Machine-learning estimates for possibly hypothetical materials (not simulated directly)

## Be2TeSe4 in I4/m, (001) surface, from the bulk band edges
ML-r²SCAN+rVV10 results
E_vac − E_VBM: 5.4 eV

## (110) Tl2AgAuHfTe4 surface in Pccm, from the bulk band edges
ML-r²SCAN+rVV10 results
E_vac − E_VBM: 4.5 eV

## (101) Li3BiS3 surface in P-1, from the bulk band edges
ML-DFT (r2SCAN) results
E_vac − E_VBM: 5.3 eV

## (31-1) MgC2 surface in C2/c, from the bulk band edges
ML-hybrid DFT (HSE06) results
E_vac − E_VBM: 6.6 eV